A fitted model's guesses for known or invented materials (not calculations):

Compound, Space group, Functional, Width of the hyperbolic region [eV]
ScMoMg2, Immm, ML-r2SCAN, 0.000
Sr₂Pd₃Zn₂ intermetallic, C2/m, ML-r2SCAN, 0.000
strontium platinum gallium silicide (Sr₂Pt₄GaSi₃), P-4m2, ML-r2SCAN, 0.000
molybdenum titanium nitride (MoTi₄N₅), Immm, ML-r2SCAN, 0.000
RuPdGa₃ intermetallic, C2/m, ML-r2SCAN, 0.000
HfTi3Ga2, P-3m1, ML-r2SCAN, 0.000
PdNi₄GaTi₄La₄, P-3m1, ML-r2SCAN, 0.000
Y₂Rh₂Zn intermetallic, C2/c, ML-r2SCAN, 0.000
ScNiPdZn intermetallic, P4mm, ML-r2SCAN, 0.000
Hf₂ZrCu intermetallic, P4/mmm, ML-r2SCAN, 0.000
Y₁₈Zn₄GeBi₂As₅, Immm, ML-r2SCAN, 0.000
gallium gold zinc silicide (GaAu₂ZnSi), I-4m2, ML-r2SCAN, 0.000
Zn5CuSe3S, P3m1, ML-r2SCAN, 0.380
potassium cerium copper telluride (KCeCuTe₄), P4/nmm, ML-r2SCAN+rVV10, 0.884
B4SnP3, P63/mmc, ML-r2SCAN, 0.171
TaSr₃Sb₂O₉, P-3m1, ML-r2SCAN, 0.253